Estimates for ideal, clean interfaces

[ML-r2SCAN+rVV10] Nb3B2(111)/Hf2N2S(01-11) (remark: this method failed a lab check: work of separation): work of separation = 2.7 J/m²
[ML-r2SCAN+rVV10] MnIr(112)/CdF2(110) (remark: this method failed a lab check: work of separation): work of separation = 1.9 J/m²
[ML-r2SCAN+rVV10] Fm-3m Ag(110) on P-43n Ag3PO4(100) (remark: this method failed a lab check: work of separation): work of separation = 1.5 J/m²
[ML-r2SCAN+rVV10] Rh(111) bonded to calcite-type MgCO3(10−14) (remark: this method failed a lab check: a work of adhesion's change between two substrates): work of separation = 0.6 J/m²